These calculated values have been blurred a little, so none is exact

Within approximate HSE06, a V_O vacancy next to a H_i interstitial in zircon-type ZrSiO4 is found to have a pair binding energy (v_O(0) + H_i(-1) → v_O–H_i(-1)) of 0.98 eV.

Within approximate r2SCAN, diffusing Cr interstitials, q = +3 in wurtzite AlN (unpaired electrons: 3) is found to have a migration barrier (within the (0 0 1) plane) of 2.45 eV.

Within approximate HSE06, the Nb_Hf-S_O complex in monoclinic HfO2 (remark: a level of Nb_Hf–S_O may be missing) is found to have a +3/+1 level, VBM-referenced of 2.09 eV.

Within approximate HSE06, a complex of P at a Si site and substitutional Si on the N sublattice in β-Si3N4 (remark: P_Si–Si_N(+2) can rearrange into a lower defect; the host may rearrange around P_Si–Si_N(+2); P_Si–Si_N(0) can rearrange into a lower defect; P_Si–Si_N can rearrange into a lower defect) is found to have a depth of the +2/0 level below the CBM of 4.02 eV.

Within approximate HSE06, interstitial Li adjacent to one Al atom in place of a host Si atom in silicon is found to have a binding energy evaluated at mid-gap of 0.57 eV.

Within approximate r2SCAN, He atom at an interstitial site in charge state 0 in C (Fd-3m) (diamond-cubic) is found to have a long-range migration barrier (in all three dimensions) of 2.28 eV.

Within approximate HSE06, S in place of one C atom next to a C_i interstitial in 4H-SiC (P63mc) (remark: S_C–C_i(+3) is lower with its parts further apart; the host may rearrange around S_C–C_i(+3)) is found to have a reaction energy gain for S_C(+2) + C_i(+1) → S_C–C_i(+3) of -1.73 eV.

Within approximate HSE06, the first-neighbour pair formed by Cl occupying one O site and an empty Al lattice site in α-Al2O3 (remark: Cl_O–v_Al can rearrange into a lower defect; v_Al can rearrange into a lower defect) is found to have a binding energy (positive if they attract) (Cl_O(+1) + v_Al(0) → Cl_O–v_Al(+1)) of 3.04 eV.

F on the O sublattice and the C_O substitutional defect side by side in Hf0.5Zr0.5O2 in hafnia's polar orthorhombic form, with Hf and Zr in alternate (001) planes was studied in approximate HSE06, where its charge transition level (-1/-2) below the conduction band minimum equals 0.08 eV.

Within approximate HSE06, the 1NN complex of an empty O lattice site with a single Hf atom replacing Zr in monoclinic ZrO2 is found to have a binding energy (attraction positive) for Hf_Zr(0) + v_O(0) → Hf_Zr–v_O(0) of 0.31 eV.

Within approximate HSE06, C on As's site next to Si on Ga's site in zinc-blende GaAs (F-43m) is found to have a binding energy for all-neutral constituents of 2.1 eV.

The Li-on-Ga substitution next to the Ti-on-Ga substitution in β-Ga2O3 was studied in approximate HSE06, where its +1/0 level, VBM-referenced equals 0.76 eV.

The nearest-neighbour pair of substitutional Mg on the Si site and the Na interstitial in α-quartz SiO2 (P3221) was studied in approximate HSE06 (remark: the host may rearrange around Mg_Si–Na_i(-3); Mg_Si–Na_i(-3) may not be converged; at or just beyond a band edge in HSE06), where its transition level above valence band (-1/-3) equals 8.21 eV.

Within approximate HSE06, a H_i interstitial in cubic BN is found to have a position of the 0/-1 level above the VBM of 3.73 eV.

Within approximate DFT-r2SCAN, vacancy-mediated vanadium diffusion on the cobalt sublattice in hcp Co (P6_3/mmc, hexagonal) is found to have a migration barrier for 3D percolation of 0.57 eV.

A nearest-neighbor pair of a Zr_Y substitution and a hafnium atom occupying an yttrium site in C-type Y2O3 was studied in approximate HSE06, where its (+2/+1) level measured from the valence band maximum equals 4.78 eV.

Within approximate HSE06, Li on Ga's site next to P on N's site in wurtzite GaN (remark: Li_Ga–P_N(+4) can rearrange into a lower defect; Li_Ga–P_N(+4) has rearranged away from the named sites; Li_Ga–P_N(+2) can rearrange into a lower defect; Li_Ga–P_N can rearrange into a lower defect) is found to have a E(+4/+2) − E_VBM of -0.64 eV.

Within approximate HSE06, Zr at a site normally held by In adjacent to N occupying one O site in c-In2O3 is found to have a E_B (neutral) of 0.72 eV.